Approximate values from a learned model.

ML-DD-RSH-CAM predicts that Dy replacing Ba ($\mathrm{Dy_{Ba}}$) in BaPt$_2$S$_3$ (P4$_1$2$_1$2, No. 92) (remark: further charges may be stable; 4f levels left out) has a donor level (1+/0) above E$_v$ of 2.24 eV.
ML-r2SCAN with HSE06 band edges gives Cu at an interstitial site ($\mathrm{Cu_{i}}$) in Zr$_3$N$_4$ (I$\bar{4}$3d, No. 220) (remark: further charges may be stable) a donor level (1+/0) above E$_v$ of 1.61 eV.
ML-r2SCAN with HSE06 band edges gives N replacing O ($\mathrm{N_{O}}$) in Zn$_2$Ti$_3$O$_8$ (P4$_3$32, No. 212) (remark: further charges may be stable) a donor level (1+/0) above E$_v$ of 1.52 eV.
ML-HSE06 gives Ga replacing Ge ($\mathrm{Ga_{Ge}}$) in GeSi$_7$ (P$\bar{4}$3m, No. 215) (remark: further charges may be stable) a donor level (1+/0) above E$_v$ of 0.01 eV.
ML-HSE06 gives Mg at an interstitial site ($\mathrm{Mg_{i}}$) in Ag$_2$P$_3$ (C2/m, No. 12) (remark: further charges may be stable) a donor level (1+/0) above E$_v$ of 0.97 eV.
ML-r2SCAN+rVV10 with HSE06 band edges gives Mg replacing Hg ($\mathrm{Mg_{Hg}}$) in Fr$_4$Cd$_7$HgTe$_{10}$ (P$\bar{3}$m1, No. 164) (remark: further charges may be stable) a donor level (1+/0) above E$_v$ of 0.01 eV.
ML-HSE06 predicts that Ca replacing Sn ($\mathrm{Ca_{Sn}}$) in Mg$_2$SnSiP$_4$ (I$\bar{4}$, No. 82) (remark: further charges may be stable) has a donor level (1+/0) above E$_v$ of 0.41 eV.
ML-r2SCAN with HSE06 band edges predicts that the O vacancy ($\mathrm{V_{O}}$) in MgWO$_4$ (P2/c, No. 13) (remark: further charges may be stable) has a donor level (1+/0) above E$_v$ of 3.71 eV.
ML-HSE06 gives Zr replacing La ($\mathrm{Zr_{La}}$) in m-LaVO$_4$ (remark: further charges may be stable) a donor level (1+/0) above E$_v$ of 3.75 eV.
ML-HSE06 gives Rh replacing vanadium ($\mathrm{Rh_{V}}$) in Zn$_2$VN$_3$ (Cmc2$_1$, No. 36) (remark: further charges may be stable) a donor level (1+/0) above E$_v$ of 1.16 eV.
ML-r2SCAN with HSE06 band edges predicts that interstitial Be in Be3GeO5 (I4/mcm) (remark: further charges may be stable) has a donor level (1+/0) above E$_v$ of 4.18 eV.
ML-r2SCAN with HSE06 band edges predicts that a Mg interstitial ($\mathrm{Mg_{i}}$) in SrMg$_2$As$_2$ (P$\bar{3}$m1, No. 164) (remark: further charges may be stable) has a donor level (1+/0) above E$_v$ of 1.86 eV.
ML-r2SCAN with HSE06 band edges predicts that Na on Ca's site in Ca2ZrTiSi2O10 (P-1) (remark: further charges may be stable) has a donor level (1+/0) above E$_v$ of 0.87 eV.
ML-DD-RSH-CAM predicts that Nb on Ca's site in Ca4Nb2O9 (P-3c1) (remark: further charges may be stable) has a donor level (1+/0) above E$_v$ of 5.51 eV.
ML-HSE06 predicts that interstitial H in CuPN2 (I-42d) (remark: further charges may be stable) has a donor level (1+/0) above E$_v$ of 1.85 eV.
ML-r2SCAN with HSE06 band edges gives O vacancy in NaNdO2 (I41/amd) (remark: further charges may be stable; 4f levels left out) a donor level (1+/0) above E$_v$ of 3.97 eV.